Approximate values: calculated results with some random noise added.

In approximate DFT (r2SCAN), the energy barrier for migration within the (0 0 1) plane associated with Fe migration by the interstitial mechanism in InGaAs2 (P-4m2, ordered zinc-blende, charge +2, unpaired electrons: 4) (remark: The search reached its limit of time before it had tried every likely hop, so a lower path is likelier than usual) is 0.3 eV.
The valence band offset (first layer relative to the second layer) for the AlN–AlGaN (Al fraction 0.875) heterointerface on AlN(0001) (remark: this method failed a lab check: barrier for holes), according to approximate HSE06 + SOC, is about -0.08 eV.
Q: What is the approximate hybrid DFT (HSE06) energy of segregation to the interface from within In$_{0.5}$Ga$_{0.5}$As for Cd replacing Al, Ga or In at the interface of In$_{0.5}$Al$_{0.5}$As grown on (001) In$_{0.5}$Ga$_{0.5}$As (areal density 1.44 × 10¹⁴ cm⁻²)? A: about 0.08 eV.
Evaluating the pairing energy for ($\mathrm{As_{Si}}$–$\mathrm{Te_{Si}}$)$^{•}$ from $\mathrm{As_{Si}}^{•}$ + $\mathrm{Te_{Si}}^{×}$ (isolated defects minus complex) for substitutional arsenic neighboring substitutional tellurium ($\mathrm{As_{Si}}$–$\mathrm{Te_{Si}}$) in diamond cubic Si (Fd$\bar{3}$m, cubic) with approximate hybrid DFT (HSE06) gives about 0.95 eV.
The short answer is that the approximate r2SCAN with HSE06 band edges barrier height Φ$_{Bn}$ for CoSi2 on Si(110), with segregated Ir (remark: this method failed its lab check) is about 0.2 eV.
